Rough figures, taken from calculations and perturbed at random.

Our approximate r2SCAN+rVV10 estimate of the work of separation per unit area for P6₃/mmc PtSb(101̄0) deposited on I4/mmm In(101) is 1.13 J/m2.
Within the approximate r2SCAN approximation, the dopant energy at the interface relative to that in bulk GaAs for the Al-on-Ga or Al-on-In substitutional defect at the interface of In₀.₂₅Ga₀.₇₅As on (001) GaAs (0.78×10¹⁴ per cm²) takes the value -0.06 eV.
The table lists the approximate r2SCAN+rVV10 with HSE06 band edges ΔE_c (Sb₂Te₂Se relative to HfS₃) for monolayer Sb₂Te₂Se stacked on monolayer HfS₃ as about 0.30 eV.
The approximate r2SCAN (VASP, relaxed) prediction for the change in electron Schottky barrier height of Sb for Si in plane 2 (site 3, with 1 Ti, 2 Ge and 2 Si as neighbours) at a contact of amorphous Ti0.62(Si,Ge)0.38 on Si0.5Ge0.5, sample 2 is 0.03 eV.
We consider the InP–In₀.₈₁₂₅Ga₀.₁₈₇₅As₀.₃₁₂₅P₀.₆₈₇₅ heterointerface grown on InP(001), for which the approximate HSE06+SOC ΔE_c (In₀.₈₁₂₅Ga₀.₁₈₇₅As₀.₃₁₂₅P₀.₆₈₇₅ relative to InP) is 0.00 eV.
System: a defect pair of Si substituting for Hf and Al substituting for Hf (Si_{Hf}–Al_{Hf}) in ordered Hf₀.₅Zr₀.₅O₂ (Pc, #7, an ordered alloy) (remark: the host may rearrange around Al_Hf–Si_Hf(+1)); functional: approximate r2SCAN; pairing energy (energy released on pairing) for (Al_{Hf}-Si_{Hf})⁺¹ from Al_{Hf}⁰ + Si_{Hf}⁺¹: about 0.9 eV.
The approximate r2SCAN prediction for the diffusivity activation energy E_A of diffusion of the Ga_{Rh}-V_{Rh} complex in fcc Rh is 3.26 eV.
Estimated work of separation W_sep without relaxation for crystalline W3TaN4 on amorphous HfSiO4 with 2 O/nm² between them (remark: a learned potential made the glass) (approximate r2SCAN): 0.96 J/m2.
Modelling diffusion of the Fe_{Ga}-V_{Ga} complex in wurtzite GaN (3- charge state, unpaired electrons: 5) with approximate HSE06, one finds that the migration energy for two-dimensional diffusion in the (0 0 1) plane is 2.36 eV.
The short answer is that the approximate r2SCAN migration barrier in all three dimensions for interstitial F (Fᵢ) diffusion in rock salt TaC is about 1.60 eV.
Checked the approximate r2SCAN metastable (+2/+1) charge transition level above the VBM for a defect pair of an interstitial H atom and a C vacancy (Hᵢ–V_{C}) in 3C-SiC (F4̄3m, #216) and got about 0.58 eV.
Evaluating the E(d = 4.09 Å) − E(nearest pair) for q = -3 (lowest found) for a defect pair of C substituting for O and Al substituting for Hf (C_{O}–Al_{Hf}) in ordered Hf₀.₅Zr₀.₅O₂ (Pc, #7, an ordered alloy) with approximate r2SCAN gives about -0.07 eV.
Approximate HSE06+SOC ΔE_v (In₀.₉₃₇₅Ga₀.₀₆₂₅As₀.₆₈₇₅P₀.₃₁₂₅ relative to InAs₀.₅P₀.₅) for the In₀.₉₃₇₅Ga₀.₀₆₂₅As₀.₆₈₇₅P₀.₃₁₂₅–InAsP (P content 50%) heterointerface grown on GaSb(001): about 0.24 eV.
Approximate r2SCAN puts the E(d = 3.3 Å) − E(nearest pair) for q = 0 (lowest found) for a defect pair of P substituting for Si and N substituting for O (P_{Si}–N_{O}) in zircon-type HfSiO₄ at 0.69 eV.
This section concerns a 2-fold supercell of the (101̄1) ruthenium grain boundary with carbon occupying interstice 3, whose segregation energy per point defect in approximate r2SCAN (VASP, on a learned potential's structure, coarse mesh) is -0.22 eV.
The approximate r2SCAN+rVV10 with HSE06 band edges value of the ΔE_c (ErAuSn relative to RbBr) for F-43m ErAuSn(100) on Fm-3m RbBr(100) (remark: 4f levels left out) is about -0.05 eV.
Note on Pn3̄m Cu₂O(110)/Fd3̄m CoCr₂O₄(110): ΔE_c (Cu₂O relative to CoCr₂O₄) with approximate r2SCAN+rVV10 with HSE06 band edges is -0.87 eV.
